Learned estimates of DFT results for possibly hypothetical materials (not first-principles results):

ML-r²SCAN gives MnGa7 in Fm-3m a daylight through a 10 nm film of 9.9 %.